Throughout this document, values are a machine-learned model's estimates of what the named functional would produce, not calculations or measurements. Some random noise has been added.

The pair binding energy for a defect pair in zircon, ZrSiO4 with the O monovacancy next to the Pd_i defect (remark: all defects neutral), according to ML-estimated HSE06, is about 4.0 eV.
Checked the ML-estimated r2SCAN segregation energy (minimum dopant energy over interface sites minus its energy within the semiconductor) for Zn occupying one Si site at the interface that SiGe(110) forms with Na (remark: an idealized interface) and got -1.1 eV.
What does ML-estimated r2SCAN give for the dopant segregation energy (best interface site relative to the semiconductor interior, negative if the interface is preferred) of one P atom in place of a host Si atom sitting between the amorphous ErLaO3 film and the Si(001) surface (remark: an idealized interface; a learned potential made the glass)? -1.04 eV.
As for the Fe_i defect at the interface of Ge(001) with an overlayer of amorphous TiO2 (remark: an idealized interface; a learned potential made the glass), the dopant segregation energy (positive if the dopant prefers the semiconductor interior to every interface site) with ML-estimated r2SCAN comes out at -0.6 eV.
The pair binding energy for a pair of adjacent defects in SiGe, ordered as zinc blende (the real alloy is random) comprising a single Al interstitial and the Na_Si substitutional defect (remark: all defects neutral), according to ML-estimated HSE06, is 4.5 eV.
ML-estimated r2SCAN puts the relaxed separation work (lower of the values for leaving the impurity on the film or on the substrate) for the Os(0001)-on-δ-MoN-type MoN(10-10) interface carrying 7.0e14 Ti atoms per square centimetre (remark: not checked against measurements) at about 2.8 J/m2.
For reference, the ML-estimated HSE06 complex binding energy (sum of the two neutral formation energies minus that of the neutral pair) for one Co atom in an interstitial position and an interstitial N atom side by side in Ge is 2.1 eV.
